Values estimated by a neural network for materials that may not exist (not first-principles results).

| Formula | Space group | Case | Method | Remark | Result |
|---|---|---|---|---|---|
| Ba2Au4AgAl3 | P-4m2, #115 | - | ML-r²SCAN | - | plasma energy 4.24 eV |
| crystalline W3Pt on amorphous ZrO2 | - | - | ML-r²SCAN | a learned potential made the glass; this method failed a lab check | EWF 4.16 eV |
| Mn | P4132 | dilute Au solute | ML-r²SCAN | - | enthalpy of dissolution of the solute from its elemental form -0.27 eV |
| BiY3Se6(211) | P21/m, #11 | - | ML-r2SCAN+rVV10 | - | specific surface energy 0.65 J/m² |
| Ca3TiZn3 | R-3, #148 | neutral missing Zn atom, Zn-rich conditions | ML-r²SCAN | - | ΔE_f 1.10 eV |
| La2FeTiSiN3 | P21/m, #11 | - | ML-r²SCAN | - | K_0 124 GPa |
| GdSeBr | Pmmn, #59 | - | ML-HSE | - | estimated E_g 3.30 eV |
| BiInO3 | Pna21 | - | ML-GW (G₀W₀@r2SCAN) | - | estimated E_g 4.48 eV |
| BaSnSb | P4/nmm, #129 | - | ML-r2SCAN+rVV10 | - | heat of formation -0.77 eV per atom |
| ScZr2N2(100) | C2/m, #12 | - | ML-r²SCAN | - | specific surface energy 1.77 J/m² |
| Zn2Si2SbAs3 | C2, #5 | Ni at the Zn position | ML-HSE | further charges may be stable | acceptor level (1-/0) above E_v 0.72 eV |
| RhO2 on AlGaAs2(110) | - | - | ML-r²SCAN | - | interface energy per unit area -5.16 J/m² |
| Ca2MnIrO6 | P21/m, #11 | - | ML-HSEsol | - | heat of formation -2.13 eV per atom |
| C14H17BrN2 | P21, #4 | - | ML-r2SCAN+rVV10 | - | conduction-band effective mass 5.8 m0 |
| a-Si24.6La7.4Y3.2O64.9 | - | - | an ML model of a learned potential | - | ρ_mass 3.40 g/cm³ |
| iridium | Fm-3m, #225 | dilute Be solute | ML-r²SCAN | - | enthalpy of dissolution of the solute from its elemental form -0.79 eV |
| LaFe3O6 | Pna21, #33 | for T = 300 K | ML-r2SCAN+U | - | lattice thermal conductivity without isotope scattering 2.83 W/m-K |
| Sr4AgTa3O12 | P21/c, #14 | - | ML-HSE | - | estimated E_g 3.65 eV |
| Cr4Se3S3 | R3, #146 | - | ML-HSEsol | - | static relative permittivity 14.6 |
| GaSI7 | Pc, #7 | - | ML-HSEsol | without LO-TO splitting | ω_max(Γ) 321 cm-1 |
| InxAl1−xAs (x = 0.4375)/Al0.25Ga0.75As0.8125Sb0.1875, pseudomorphic on In0.5Al0.5P(001) | - | - | ML-HSE06+SOC | this method failed a lab check | conduction-band offset (second layer minus the first layer) 0.01 eV |
| Li4HV5O15 | P-1, #2 | - | ML-HSE | - | estimated E_g 4.19 eV |
| a-Al34.8Y5.2O60 | - | - | ML-HSE | a learned potential made the glass | estimated E_g including tail states 5.24 eV |
| AgInSe2 (110) grown on NaInSe2 (10-14) | - | - | ML-r2SCAN+rVV10 with HSE06 band edges | - | valence-band offset (film minus the substrate) 0.78 eV |